Properties predicted by machine learning for real and hypothetical materials (not first-principles results)

## CaMnBi₄S₈ (No. 8)
ML-r2SCAN+rVV10 results
CBM effective mass: 0.3 m₀

## Ba₅Bi₂OTe (No. 123)
ML-r2SCAN+rVV10 results
CBM effective mass: 0.3 m₀

## Cs3Mg2UO6 (Pc)
ML-r2SCAN+rVV10 results
CBM effective mass: 2.6 m₀

## BaGa₂PdO₅ (No. 127)
ML-r2SCAN meta-GGA results
CBM effective mass: 2.1 m₀

## Zn₄S₃Cl₂ (No. 5)
ML-r2SCAN+rVV10 results
CBM effective mass: 0.3 m₀

## Ca3CdSe4 (P-43m)
ML-r2SCAN+rVV10 results
CBM effective mass: 0.3 m₀

## Na₅Al₃F₁₄ (No. 128)
ML-r2SCAN meta-GGA results
CBM effective mass: 0.6 m₀

## Fr₂KZrOF₅ (No. 83)
ML-r2SCAN meta-GGA results
CBM effective mass: 0.6 m₀

## GeTcO₄ (No. 88)
ML-r2SCAN+U results
CBM effective mass: 2.6 m₀

## FrTlBr₃ (No. 225)
ML-r2SCAN+rVV10 results
CBM effective mass: 0.3 m₀

## Rb2OsF6 (P-3m1)
ML-r2SCAN meta-GGA results
CBM effective mass: 35 m₀

## Fr₂YbCl₄ (No. 141)
ML-r2SCAN+rVV10 results
CBM effective mass: 0.4 m₀

## Ga₄H₁₄Br₁₂O₂ (No. 14)
ML-r2SCAN+rVV10 results
CBM effective mass: 1.3 m₀

## CaAlON (No. 123)
ML-r2SCAN meta-GGA results
CBM effective mass: 0.4 m₀

## Ra₂GaSbO₆ (No. 87)
ML-r2SCAN meta-GGA results
CBM effective mass: 0.19 m₀

## Sn₃Sb₄P₄O₂₀ (No. 8)
ML-r2SCAN+rVV10 results
CBM effective mass: 1.4 m₀